Approximate values from a learned model for possibly hypothetical materials

ML-DFT (r2SCAN) run on K2Ba6Na4O9 (P21/c, monoclinic) (remark: without LO-TO splitting) finished: maximum zone-center phonon frequency (no LO-TO splitting) = 452 1/cm
ML-r2SCAN with hybrid band edges run on amorphous Ho0.8Mg0.2O1.4 on GaAs (remark: a learned potential made the glass; this method failed a lab check; 4f levels left out) finished: conduction band offset (CBO, Ho0.8Mg0.2O1.4 minus GaAs) = 1.76 eV